Rough figures, taken from calculations and perturbed at random.

Note on Zn on Ga's site next to Zn on Ga's site in β-Ga2O3 (C2/m) (remark: the host may rearrange around Zn_Ga–Zn_Ga(+1)): transition level below conduction band (+1/0) with approximate HSE06 is about 3.71 eV.
The predicted transition level below conduction band (+5/-1) for the Ta-C pair (Ta_Zr–C_O) in monoclinic ZrO2 (P21/c, #14), using approximate HSE06, is 2.65 eV.
The table lists the approximate HSE06 transition level below conduction band (0/-1) for Mg on Ti's site next to Y on Ti's site in anatase TiO2 (I41/amd) (remark: the host may rearrange around Mg_Ti–Y_Ti(0)) as 2.0 eV.
We report the approximate HSE06 transition level below conduction band (+2/+1) for the S-Pt pair (S_Si–Pt_Si) in diamond cubic Si as about 0.9 eV.
The approximate HSE06 functional places the transition level below conduction band (-1/-2) for Re on W's site next to a vacancy of W in 2H-WSe2 (P63/mmc) at 0.9 eV.
The transition level below conduction band (+1/0) that approximate HSE06 assigns to Be on Ga's site next to Mg on Ga's site in beta-Ga2O3 (C2/m) (remark: the host may rearrange around Be_Ga–Mg_Ga(+1)) is 3.72 eV.
The predicted transition level below conduction band (+1/0) for the C-As pair (C_As–As_B) in c-BAs (remark: As_B–C_As(+1) can rearrange into a lower defect; As_B–C_As(0) can rearrange into a lower defect; As_B–C_As can rearrange into a lower defect), using approximate HSE06, is about 0.1 eV.
Entry for Hf on In's site next to interstitial F in bixbyite In2O3 (Ia-3) (remark: Hf_In–F_i can rearrange into a lower defect): approximate HSE06 transition level below conduction band (+1/0) = about 1.80 eV.
